Learned estimates of DFT results for materials that may not exist (not calculations)

amorphous Bi0.54Al0.35Zr0.11O1.55
functional: ML-r2SCAN+rVV10
remark: a learned potential made the glass
density: 6.8 g/cm³

Pnma LaBO3(101) on P42/mnm GeO2(110)
functional: ML-r2SCAN+rVV10 with HSE06 band edges
valence offset (film less substrate): 1.0 eV